Machine-learning estimates, not calculations

formula, space group, system, functional, remark, result
4H-SiC, P63mc, complex of substitutional tungsten on the silicon sublattice and a potassium interstitial, ML-predicted HSE06, shallow levels aren't counted, thermodynamic +1/0 level above the valence band 2.36 eV
"Hf0.5Zr0.5O2 in hafnia's polar orthorhombic form, with Hf and Zr in alternate (001) planes", -, Mg_Zr substitution next to oxygen at a hafnium site, ML-HSE06, shallow levels aren't counted, energy of the +1/0 transition above the valence band top 1.13 eV
wurtzite AlN, -, one P atom in place of a host N atom as a nearest neighbour of a vacant Al site, surrogate HSE06, shallow levels aren't counted, "0/-1 level, VBM-referenced 2.61 eV"
monoclinic HfO2, -, nearest-neighbor pair of interstitial Co and In in place of one Hf atom, estimated HSE06, shallow levels aren't counted, -1/-2 level relative to the VBM 5.2 eV
diamond cubic Si, Fd-3m, Ag on Si's site next to Se on Si's site, surrogate HSE06, shallow levels aren't counted, +2/+1 level relative to the VBM 0.02 eV
zinc-blende GaSb, -, nearest-neighbor pair of Zr at a Ga site and Te on the Sb site, ML-estimated HSE06, shallow levels aren't counted, thermodynamic charge transition level (+2/0) from the valence band 0.56 eV
diamond (C), -, N at a site normally held by C immediately neighbouring the F_C substitutional defect, surrogate HSE06, shallow levels aren't counted, +2/+1 level relative to the VBM 1 eV
bulk 2H-MoS2, -, Mg on Mo's site next to Ta on Mo's site, surrogate HSE06, shallow levels aren't counted, ε(-1/-2) referenced to the valence band edge 0.77 eV